At the ML-r2SCAN+rVV10 level, Sc2As3PS10 in P2/m, No. 10 shows an estimated VBM–CBM gap of 1.56 eV. At the ML-r2SCAN meta-GGA level, SiMo on a ZrO2 substrate (remark: a learned potential made the glass) shows a rigid work of separation of 1.64 J m⁻². According to ML-HSE06 hybrid DFT, K2LaAcS4 in P2/m, No. 10 has an estimated VBM–CBM gap of 3.48 eV. According to ML-HSE06 hybrid DFT, Mg3Nb2O8 in Cmce, No. 64 has an estimated VBM–CBM gap of 6.08 eV. At the ML-r2SCAN+D3 level, As62S27Se11 glass (remark: a learned potential made the glass) shows an estimated band gap excluding tail states of 1.63 eV. At the ML model of a dielectric-dependent hybrid+SOC level, β-(AlxGa1−x)2O3 (x = 0.375)/β-AlGaO3 on β-Al1.5In0.5O3(001) (remark: this method failed a lab check) shows a conduction band lineup (β-AlGaO3 measured from β-Al0.75Ga1.25O3) of 0.27 eV. According to ML-r2SCAN and r2SCAN+rVV10, Cs11ZnCu2Bi4Sb in P21 has an εs of 11.5. At the ML-r2SCAN meta-GGA level, NiMg3S4 in P4_2/m, No. 84 (temperature: 300) shows a κL (avg., isotopically pure, 300 K, r2SCAN-BTE) of 6.9 W m-1 K-1. At the ML-r2SCAN meta-GGA level, Ca2Pd5P2 in P4/mmm, No. 123 shows a ħω_p of 3.44 eV. According to ML-r2SCAN+rVV10 with HSE06 band edges, orthorhombic Bi2TeO5(100) on top of hexagonal WS2(0001) has a valence band lineup (Bi2TeO5 measured from WS2) of -0.60 eV. At the ML-r2SCAN+rVV10 with HSE06 band edges level, a Sn dopant on an In site in indium phosphide (InP) in F-43m, No. 216 (growth conditions most conducive to defect formation) (remark: further charges may be stable) shows a defect formation energy at mid-gap of -0.08 eV. According to ML-r2SCAN meta-GGA, Fe5CoAl6(110) in Cmmm, No. 65 has a surface energy per unit area of 2.23 J m⁻². At the ML-r2SCAN+rVV10 level, Fr2KGdBr6 in Fm-3m, No. 225 shows a mh of 2.44 m_e. At the ML-r2SCAN+rVV10 level, a neutral missing Se atom in wurtz-stannite Cu2FeSiSe4 (Se-rich) shows a formation energy E_f of 2.89 eV. According to ML-r2SCAN+rVV10, R-3c Zr3O(11-23) on I4/m CsAgO(110) (remark: this method failed a lab check) has an ideal work of separation of 2.59 J m⁻². According to ML-r2SCAN meta-GGA, Rh and Al on each other's sites in Ba6Al3Ga8Rh10 in Pm (charge: 0) has a swap energy ΔE_swap for two nearby atoms of 1.84 eV. According to ML-r2SCAN+rVV10 with HSE06 band edges, Sb on Se's site in CdAl4Sb4Se in R3m (remark: further charges may be stable) has a charge-state transition level (−1/0) referenced to the VBM of 0.23 eV. At the ML-HSE06+SOC level, Si1−xGex (x = 0.53125)/AlAs1−xPx (x = 0.5625) on Ge(110) (remark: this method failed a lab check) shows a conduction band lineup (AlAs0.4375P0.5625 measured from Si0.46875Ge0.53125) of -0.02 eV. According to ML-r2SCAN+U, Ca2Mn2HfO8 in C2 has a conduction-band effective mass of 3.5 m_e. At the ML-r2SCAN+rVV10 level, Y3Au3Sb4 in I-43d, No. 220 shows an estimated VBM–CBM gap of 0.77 eV. At the ML-r2SCAN+rVV10 with HSE06 band edges level, a Pm dopant on an Ag site in AgMg2AlTe4 in I-42m, No. 121 (growth conditions most conducive to defect formation) (remark: further charges may be stable) shows a defect formation energy at mid-gap of 2.71 eV. According to ML-r2SCAN meta-GGA, largely disordered V3Pt on a ZrO2 substrate (remark: a learned potential made the glass) has a rigid work of separation of 3.81 J m⁻². At the ML-r2SCAN meta-GGA level, Y2Sc2In(201) in P4/mbm, No. 127 shows a work function φ of 3.41 eV. According to ML-r2SCAN with hybrid band edges, amorphous NbTbO4 on GaN (remark: a learned potential made the glass; this method failed a lab check; 4f levels left out) has a conduction band lineup (NbTbO4 measured from GaN) of 1.11 eV. According to ML-DD-r2SCANH with spin-orbit coupling, Cs3SbTe3 in I4_1/a, No. 88 has an estimated VBM–CBM gap of 2.55 eV. According to ML-HSE06 hybrid DFT, Mg2VO4Cl in Pbcm, No. 57 has an estimated VBM–CBM gap of 4.80 eV. At the ML-r2SCAN+rVV10 level, monolayer ZrS2 on TiN(100) shows an unrelaxed W_sep of 1.13 J m⁻². According to ML-r2SCAN with HSE06's shift, amorphous Sr56Al22Zr13Si9 oxide (remark: a learned potential made the glass; this method failed a lab check) has an estimated Tauc-plot optical bandgap of 5.13 eV. At the ML-r2SCAN+rVV10 level, 28.2Ta2O5-30.8GeO2-30.8TiO2-10.3SiO2 glass (mol%) (remark: a learned potential made the glass) shows a Young modulus of 82 GPa. According to ML-r2SCAN meta-GGA, the β-Ga2O3(001)/Zr3Au interface has an interfacial energy σ of -3.78 J m⁻². According to ML-r2SCAN+rVV10, 70.9B2O3-29.1HfO2 glass (mol%) (remark: a learned potential made the glass) has a Young modulus of 48.3 GPa. According to ML-r2SCAN meta-GGA, sillenite-type bismuth silicon oxide has a mean linear CTE at room temperature of 16.2 ppm/K.